Surrogate-model predictions (not first-principles results):

| Formula | Space group | System | Theory | Remark | Result |
|---|---|---|---|---|---|
| Ta3WNi2 | Fmm2 | (131) slab | ML-r2SCAN | - | surface energy γ 2.97 J/m^2 |
| LiCu2SbS4 | I-42m | (112) surface | ML-r2SCAN+rVV10 | - | surface energy γ 0.53 J/m^2 |
| Y3AlO6 | Cmc2_1 | (010) slab | an ML model of the study of adsorption in HSE06+D4 (starting from r2SCAN's structures) | - | adsorption energy E_ads of OH calculated using HSE06 with the D4 dispersion correction 0.20 eV |
| PbTa(AsO4)3 | R3c | - | ML-r2SCAN | - | estimated VBM–CBM gap 2.58 eV |
| AcLaZn2O4F2 | R3m | - | ML-HSE06+D3 | - | E_f -2.91 eV per atom |
| La17O21N3 | P1 | - | ML-r2SCAN | without LO-TO splitting | ω_max(Γ) 583 cm^-1 |
| SrNi2Fe(PSe4)3 | Pmc21 | - | ML-r2SCAN+U | - | mh* 4.1 mₑ |
| Sc3Pd2Al | I4/mmm | - | ML-r2SCAN | - | estimated VBM–CBM gap 0.00 eV |
| amorphous GeO2/Ta2O5-doped SiO2 (11 mol% GeO2 and 9.9 mol% Ta2O5) | - | - | ML-r2SCAN with HSE06's shift | a learned potential made the glass; this method failed a lab check | estimated Tauc optical gap 5.60 eV |
| SrCaLa6Ti8O24 | P2_1/c | - | ML-r2SCAN+U | - | E_f -3.54 eV per atom |
| Si0.0625Ge0.9375/Si0.5Ge0.5 on Ge(110) | - | - | ML-HSE06 + spin-orbit coupling | this method failed a lab check | ΔEv (Si0.0625Ge0.9375 relative to Si0.5Ge0.5) 0.28 eV |
| Ba3Sc2UO9 | P-3m1 | (0001) slab | ML-r2SCAN | - | ionization potential (IP) 4.16 eV |